Crystal	Theory	Remark	Ec(second layer) - Ec(first layer) [eV]
β-Al0.75In0.5Ga0.75O3/β-Al0.75Ga1.25O3 on β-Al2O3(010)	an ML model of a dielectric-dependent hybrid with spin–orbit coupling	this method failed a lab check	1.0
β-AlIn0.25Ga0.75O3/β-Al1.5In0.25Ga0.25O3 on β-Ga2O3(010)	an ML model of a dielectric-dependent hybrid with spin–orbit coupling	this method failed a lab check	0.3
SrHfO3/NaNbO3 interface grown on YInO3(001)	an ML model of a dielectric-dependent hybrid with spin–orbit coupling	this method failed a lab check	-2.7
β-(Al0.375Ga0.625)2O3/β-(Al0.75Ga0.25)2O3 interface grown on β-Ga2O3(010)	an ML model of a dielectric-dependent hybrid with spin–orbit coupling	this method failed a lab check	0.7